Calculated results with some random noise added

Within approximate HSE06, the F_O-V_O complex in polar orthorhombic HfO2 is found to have a CBM-referenced depth of ε(+2/+1) of 1.81 eV.
Within approximate HSE06, the Te_Si–V_Si complex [0] in SiC [F-43m] (3C) (remark: r2SCAN's barrier changed by +0.47 eV from the smaller supercell to the larger, so it may not be converged in the cell's size; The program warned of excitonic_instability at the lowest form or on the highest hop, so an electronic state may not be the lowest; At the highest saddle the closed shell isn't the lowest electronic state) is found to have a kinetic barrier to long-range diffusion (in all three dimensions) of 6.34 eV.
Within approximate HSE06, substitutional Ga on the Si site and one As atom in place of a host Si atom on neighbouring sites in α-quartz SiO2 [P3221] is found to have a binding energy of the pair in charge state 0 of 1.22 eV.
He on interstitial sites in the 0 charge state in α-Al2O3 was studied in approximate HSE06, where its migration barrier (in all three dimensions) equals 2.22 eV.